{"formula": "Sc5Sn3 contact to InGaAs2(110)", "xc": "ML-DFT-r2SCAN", "γ_int [J m-2]": -0.85}
{"formula": "tetragonal InGaSb2(001) [zincblende (100)] on cubic SnTe(100)", "xc": "ML-r2SCAN+rVV10 with HSE06 band edges", "barrier height for holes going from InGaSb2 to SnTe [eV]": -0.03}
{"formula": "YAg contact to AlAs(110)", "xc": "ML-DFT-r2SCAN", "γ_int [J m-2]": -0.74}
{"formula": "Pt", "sg": "Fm-3m", "case": "dilute Li solute", "xc": "ML-DFT-r2SCAN", "enthalpy of dissolution of the solute from its elemental form [eV]": -1.60}
{"formula": "VN(110) covered by NiAl(110)", "xc": "ML-r2SCAN+rVV10", "remark": "this method failed a lab check", "interfacial cleavage energy [J m-2]": 3.03}
{"formula": "Ag2BeGeSe4", "sg": "I-4", "case": "Sb on Ge's site", "xc": "ML-DFT-HSE06", "remark": "further charges may be stable", "trap level E_t − E_v (0/-1) [eV]": 1.40}
{"formula": "amorphous Nb10N10Te66Se14", "xc": "ML-r2SCAN with HSE06's shift", "remark": "a learned potential made the glass; this method failed a lab check", "predicted E_Tauc [eV]": 0.73}
{"formula": "(211) HfLaTc2 surface", "sg": "Fm-3m", "xc": "ML-DFT-r2SCAN", "surface energy [J m-2]": 1.20}
{"formula": "cubic Rb2Se(110) covered by monoclinic Ga2Se3(010)", "xc": "ML-r2SCAN+rVV10", "remark": "this method failed a lab check", "work of separation (WoS) [J m-2]": 0.66}
{"formula": "Li3MgNbO5", "sg": "P-1", "xc": "ML-DFT-r2SCAN", "enthalpy of formation [eV atom⁻¹]": -2.70}
{"formula": "Na0.5K0.5TaO3/Ca0.5Ba0.5TiO3 heterostructure grown on GdScO3(001)", "xc": "an ML model of a dielectric-dependent hybrid+SOC", "remark": "this method failed a lab check", "barrier height for electrons going from K0.5Na0.5TaO3 to Ba0.5Ca0.5TiO3 [eV]": -0.21}
{"formula": "Rb2ZrP2", "sg": "P-4m2", "xc": "ML-r2SCAN+rVV10", "static dielectric constant ε_0": 12.7}
{"formula": "Ca2MgNiSe4", "sg": "P2/m", "case": "at 300 K", "xc": "ML-DFT-r2SCAN", "lattice thermal conductivity κ_pure of isotopically pure material [W/m·K]": 4.0}
{"formula": "P6/mmm YSi2(10-10) on P42/mnm FeGa3(001)", "xc": "ML-r2SCAN+rVV10 with HSE06 band edges", "remark": "this method failed a lab check", "n-type barrier height [eV]": 0.37}
{"formula": "Mg2Ga4HgBi2S12", "sg": "P6422", "xc": "ML-DFT-r2SCAN", "m_e* [m_0]": 0.55}
{"formula": "In3TcH3C2S4N2", "sg": "P-1", "xc": "ML-r2SCAN+rVV10", "m_e* [m_0]": 5.2}
{"formula": "(100) La5Pb4 surface", "sg": "Cmce", "xc": "ML-DFT-r2SCAN", "WF [eV]": 4.08}
{"formula": "LuCuTe2", "sg": "P3m1", "xc": "ML-DFT-HSE06", "predicted E_g [eV]": 1.22}
{"formula": "(0001) Rb2Pt2Ge surface", "sg": "R-3m", "xc": "ML-DFT-r2SCAN", "surface energy [J m-2]": 0.10}
{"formula": "Si", "sg": "Cmcm", "case": "substitutional B", "xc": "ML-r2SCAN with HSE06 band edges", "remark": "further charges may be stable", "trap level E_t − E_v (0/-1) [eV]": 0.02}
{"formula": "Cs3BeF5", "sg": "I4/mcm", "xc": "ML-r2SCAN+rVV10", "orientation-averaged linear expansion coefficient α(300 K) [ppm/K]": 28.2}
{"formula": "GaSeF", "sg": "Pm", "xc": "ML-r2SCAN+rVV10", "incompressibility [GPa]": 30.6}
{"formula": "Hg0.6875Zn0.1875Cd0.125S0.0625Te0.9375/Cd0.125Mg0.875Te on CdTe(110)", "xc": "ML-HSE06+SOC", "remark": "this method failed a lab check", "barrier height for holes going from Hg0.6875Zn0.1875Cd0.125S0.0625Te0.9375 to Cd0.125Mg0.875Te [eV]": 0.89}
{"formula": "BiIn2GaS6", "sg": "P21/m", "case": "Mg on In's site", "xc": "ML-r2SCAN+rVV10 with HSE06 band edges", "remark": "further charges may be stable", "trap level E_t − E_v (0/-1) [eV]": 0.38}